# Neural-network predictions for known or invented materials (not first-principles results)

We ran ML-DFT (r2SCAN) on Ag2Ga3Ti2Y2 (space group No. 6) and found that its bare plasma frequency ωpl is 1.84 eV. When a Sb_W center in Se4Te2W3 (space group No. 187) is calculated with ML-r2SCAN+rVV10 with HSE06 band edges (remark: further charges may be stable), the transition level ε(0/-) measured from the VBM is 0.61 eV.